Learned estimates of DFT results (not calculations):

formula & symmetry & system & theory & remark & result \\
\hline
Pt$_2$SeAl$_3$ & #123 & - & ML-DFT (r2SCAN) & - & shear modulus 30.0 GPa \\
RhAuBi$_6$ (1 0 -1) & #12 & - & ML-DFT-PBEsol & - & surface energy 0.49 J/m² \\
beta-BaCu$_4$S$_3$ (1 1 2) & - & from the bulk band edges & ML-hybrid DFT (HSE06) & - & ionization energy 4.44 eV \\
Sr$_{15}$Ca$_3$Al$_{24}$Ga$_2$Au$_6$ & #156 & - & ML-DFT (r2SCAN) & - & shear modulus 32.1 GPa \\
Al$_{0.875}$Ga$_{0.125}$N/In$_{0.25}$Al$_{0.6875}$Ga$_{0.0625}$N interface (substrate: GaN(0001)) & - & - & ML-HSE06 + spin-orbit coupling & this method failed a lab check & hole barrier from the first layer into the second -0.33 eV \\
LiScNiGe & #216 & Cu$_{\mathrm{i}}$ & ML-r2SCAN with HSE06 band edges & further charges may be stable & transition level above valence band (+1/0) 0.76 eV \\
I4/mcm SrS2(112) on C2/c Ta2O5(110) & - & - & ML-r2SCAN+rVV10 & this method failed a lab check & work of separation 1.24 J/m² \\
MgGa2GeN4 & I-42m & S on N's site & ML-hybrid DFT (HSE06) & further charges may be stable & transition level above valence band (0/-1) 3.64 eV \\
MgIn$_2$GeAs$_4$ & #113 & - & ML-r2SCAN+rVV10 & - & formation energy -0.34 eV per atom \\
Ta$_2$O$_2$(SO$_4$)$_3$ & #33 & - & ML-DFT (r2SCAN) & - & electron effective mass 5.7 electron masses \\
type K europium disilicate & - & - & ML-DFT (r2SCAN) & without LO-TO splitting & highest zone-center phonon 1075 cm⁻¹ \\
CaSrMgAs$_2$ & #36 & - & ML-r2SCAN and r2SCAN+rVV10 & - & static dielectric constant 14.7 \\
Cs$_4$N$_2$Se$_9$ (0 1 0) & #15 & - & ML-DFT (r2SCAN) & - & ionization energy 4.13 eV \\
PbLa3Te4 & Pm-3m & (110) surface & an ML model of the study of adsorption in HSE06 (starting from r2SCAN+rVV10's structures) & - & adsorption energy of S by HSE06 -1.27 eV \\
InP(110) with a ZrGa$_2$ overlayer & - & - & ML-DFT (r2SCAN) & - & interface energy 0.63 J/m² \\
Lu$_2$WO$_6$ & #13 & H$_{\mathrm{i}}$ & ML-DD-RSH-CAM & further charges may be stable & transition level above valence band (+1/0) 4.43 eV \\